At the ML-r2SCAN+rVV10 with HSE06 band edges level, a Mn substitutional on Y in BiYSe₃ [P2₁/m] (remark: further charges may be stable) shows a transition level above valence band (+1/0) of 0.17 eV.
At the ML-r2SCAN+rVV10 with HSE06 band edges level, Se on As's site in Ba2MgAs2 [Cmc21] (remark: further charges may be stable) shows a transition level above valence band (+1/0) of 1.48 eV.
At the ML-r2SCAN+rVV10 with HSE06 band edges level, a F substitutional on O in aluminum orthoborate (AlBO₃) [C2/m] (remark: further charges may be stable) shows a transition level above valence band (+1/0) of 5.83 eV.
At the ML-r2SCAN+rVV10 with HSE06 band edges level, Br vacancy in K3OBr [Pm-3m] (remark: further charges may be stable) shows a transition level above valence band (+1/0) of 1.14 eV.
According to ML-r2SCAN with HSE06 band edges, the Sc self-interstitial in scandium(III) telluride (Sc₂Te₃) [C2/m] (remark: further charges may be stable) has a transition level above valence band (+1/0) of 0.55 eV.
According to ML-HSE06, Ca on Cs's site in Cs2SiS3 [P-1] (remark: further charges may be stable) has a transition level above valence band (+1/0) of 3.40 eV.
According to ML-DD-RSH-CAM, a Zr substitutional on La in lanthanum(III) selenide (La₂Se₃) [R3̄m] (remark: further charges may be stable) has a transition level above valence band (+1/0) of 2.38 eV.
At the ML-HSE06 level, a La substitutional on Ba in Ba₂OTe [P4/nmm] (remark: further charges may be stable) shows a transition level above valence band (+1/0) of 2.64 eV.
According to ML-r2SCAN+rVV10 with HSE06 band edges, a Sb substitutional on Ge in CdCu₂GeTe₂Se₂ [Fmm2] (remark: further charges may be stable) has a transition level above valence band (+1/0) of 0.46 eV.
At the ML-HSE06 level, a missing O atom in AlGaBiYO₆ [P2₁] (remark: further charges may be stable) shows a transition level above valence band (+1/0) of 2.88 eV.
According to ML-DD-RSH-CAM, a missing N atom in VSr₂N₃ [C2/c] (remark: further charges may be stable) has a transition level above valence band (+1/0) of 2.29 eV.
According to ML-r2SCAN with HSE06 band edges, a Pb substitutional on Cd in CdSiAsP [I2₁2₁2₁] (remark: further charges may be stable) has a transition level above valence band (+1/0) of 0.76 eV.